Machine-learning estimates, not calculations

cubic ScPt(111)/hexagonal Sc5Si3(0001) was studied in surrogate r2SCAN+rVV10, where its work of separation W_sep equals 3.57 J/m².
Within surrogate r2SCAN+rVV10, tetragonal NbP(101)/rock-salt NaI(100) (remark: this method failed a lab check: work of separation) is found to have a work of separation W_sep of 0.48 J/m².
Within surrogate r2SCAN+rVV10, tetragonal NbAs(101)/rhombohedral HgIn(10-14) is found to have a work of separation W_sep of 1.81 J/m².
Within surrogate r2SCAN+rVV10, hexagonal NbAu2(10-10)/hexagonal ScB2(11-20) is found to have a work of separation W_sep of 3.99 J/m².
tetragonal Ta4N5(100)/tetragonal CrO2(100) was studied in surrogate r2SCAN+rVV10, where its work of separation W_sep equals 2.73 J/m².
tetragonal TiAl3(112)/fcc Au(100) was studied in surrogate r2SCAN+rVV10, where its work of separation W_sep equals 3.07 J/m².
Within surrogate r2SCAN+rVV10, tetragonal K2MgH4(001)/PbFCl-type LaSF(101) is found to have a work of separation W_sep of 0.38 J/m².
Within surrogate r2SCAN+rVV10, hexagonal Ho(10-10)/rhombohedral PtTe(0001) is found to have a work of separation W_sep of 2.26 J/m².
Within surrogate r2SCAN+rVV10, tetragonal CuAl2(101)/scheelite-type CaZnF4(101) (remark: this method failed a lab check: work of separation) is found to have a work of separation W_sep of 1.41 J/m².
Within surrogate r2SCAN+rVV10, R-3m As(0001) on Cmcm InVO4(010) (remark: this method failed a lab check: work of separation) is found to have a work of separation W_sep of 0.47 J/m².
trigonal BiPO4(10-10)/orthorhombic Ag2GeS3(100) was studied in surrogate r2SCAN+rVV10, where its work of separation W_sep equals 0.4 J/m².
cubic LuMg(100)/hcp Er(0001) was studied in surrogate r2SCAN+rVV10, where its work of separation W_sep equals 2.32 J/m².
Within surrogate r2SCAN+rVV10, orthorhombic PtSi(011)/tetragonal BaS3(101) (remark: this method failed a lab check: work of separation) is found to have a work of separation W_sep of 1.09 J/m².
tetragonal V3B2(201)/hexagonal Zr3Al3C5(0001) was studied in surrogate r2SCAN+rVV10, where its work of separation W_sep equals 3.04 J/m².
the rutile-type SiO2(100)/Pd(001) interface was studied in surrogate r2SCAN+rVV10 (remark: this method failed a lab check: a work of adhesion's change between two substrates), where its work of separation W_sep equals 0.52 J/m².
tetragonal Ba3In2O6(001)/orthorhombic InBr(010) was studied in surrogate r2SCAN+rVV10, where its work of separation W_sep equals 0.45 J/m².
Within surrogate r2SCAN+rVV10, Pbam Bi2Al4O9(001) on I-42m Ag2ZnSnS4(001) is found to have a work of separation W_sep of 0.59 J/m².
Within surrogate r2SCAN+rVV10, tetragonal Ti2N(110)/orthorhombic SrGa2Te4(110) (remark: this method failed a lab check: work of separation) is found to have a work of separation W_sep of 2.75 J/m².
Within surrogate r2SCAN+rVV10, orthorhombic BaAg2(011)/TaN(10-10) [P-62m] is found to have a work of separation W_sep of 2.12 J/m².
Within surrogate r2SCAN+rVV10, α-ThSiO4(110)/rhombohedral RbErS2(10-11) is found to have a work of separation W_sep of 0.56 J/m².
Within surrogate r2SCAN+rVV10, P-3m1 SiTe2(01-11) on Fm-3m Co2MnSi(110) is found to have a work of separation W_sep of 1.83 J/m².
Within surrogate r2SCAN+rVV10, tetragonal Bi2O2Te(112)/rhombohedral KNdTe2(10-11) is found to have a work of separation W_sep of 0.49 J/m².
Within surrogate r2SCAN+rVV10, hexagonal Pd2Si(0001)/MAX-phase Zr2InN(0001) is found to have a work of separation W_sep of 4.36 J/m².
cubic RbH(100)/orthorhombic CaTiO3(010) was studied in surrogate r2SCAN+rVV10, where its work of separation W_sep equals 0.73 J/m².
Within surrogate r2SCAN+rVV10, cubic Pd3Sn(100)/pyrite-type CuS2(110) is found to have a work of separation W_sep of 2.27 J/m².
trigonal Ni2In3(0001)/trigonal CaZn2P2(0001) was studied in surrogate r2SCAN+rVV10 (remark: this method failed a lab check: work of separation), where its work of separation W_sep equals 1.22 J/m².
Within surrogate r2SCAN+rVV10, In(101) on Ru-ended RuSi(111) (caesium chloride structure) (remark: this method has passed no lab check, and failed one on pairs that react) is found to have a work of separation W_sep of 2.53 J/m².
cubic Cu3Au(100)/orthorhombic Sr3Sn2O7(100) was studied in surrogate r2SCAN+rVV10 (remark: this method failed a lab check: work of separation), where its work of separation W_sep equals 1.04 J/m².
Within surrogate r2SCAN+rVV10, fcc Au(111)/delafossite CuCrO2(1-102) (remark: this method failed a lab check: work of separation) is found to have a work of separation W_sep of 1.18 J/m².
cubic SrF2(111)/cubic BAs(111)B was studied in surrogate r2SCAN+rVV10, where its work of separation W_sep equals 0.33 J/m².
Within surrogate r2SCAN+rVV10, bcc Cr(100)/tetragonal AgYTe2(100) (remark: this method failed a lab check: work of separation) is found to have a work of separation W_sep of 1.27 J/m².
tetragonal Ba2SnO4(001)/monoclinic As2S3(010) was studied in surrogate r2SCAN+rVV10, where its work of separation W_sep equals 0.34 J/m².